Estimates, from a fitted model

For each compound: ML-estimated fundamental band gap [electronvolts]; ML-estimated heat conductivity [W/m·K]
AsI is 1.51 1.18
Y7Br12O is 1.03 0.79
Y3Pt2I17 is 1.42 0.70
Te3NbO7 is 3.10 1.66
Cs0.97K0.03Zn4P3 is 1.32 1.79
H6C2SeSCl1.2Br0.8 is 3.24 1.19
BaI2O4 is 2.87 1.28
P8I2O11 is 3.85 2.60
Sr0.2Pb0.8Se is 0.69 0.95
HfSe2.7Te0.3 is 0.89 2.04
Li2Sc2CdS5 is 2.60 2.07
Na2Os(IO3)6 is 2.27 1.26
Ba7Ge4H2O16 (space group Pmma) is 4.97 1.69
Li3V3Fe2O12 is 1.83 3.50
K3La(AsS4)2 is 2.42 0.90
Sb0.5B0.5AuCl6 is 1.97 0.87
Lu3Al2P3O15 is 7.53 3.30
Li2Al2SnSe6 is 2.48 1.72
Na3Nd2Br9 is 4.59 0.55
TbPS (space group Pnma) is 1.32 3.33
In0.02As3PGa3.98 is 1.71 12.2
BiOBr0.9Cl0.1 is 2.75 0.89
NaInO1.5Se0.5 is 2.77 3.08
Si2.55Ti0.45N4 is 3.86 15.2